Machine-learning estimates, not calculations

When interstitial Zr (Zr<sub>i</sub>) diffusion in SiC (silicon carbide) (P6<sub>3</sub>mc) (4H, charge state +2) is calculated with ML-r²SCAN, the migration barrier is 2.25 eV. We ran ML-estimated r²SCAN on Pd migration by the interstitial mechanism in ZrO2 (P42/nmc) (tetragonal, charge +2) and found that its migration barrier is 2.23 eV. When interstitial Br (Br<sub>i</sub>) diffusion in GeO<sub>2</sub> (germanium dioxide) (P4<sub>2</sub>/mnm) (rutile, charge state +1) is calculated with surrogate r²SCAN, the migration barrier is 0.62 eV.